Predictions of a model fitted to DFT for possibly hypothetical materials (not simulated directly).

Crystal & Theory & Remark & low-frequency dielectric constant \\
\hline
amorphous Te90Co10 oxynitride with 50% N & ML-r²SCAN & a learned potential made the glass & 21.4 \\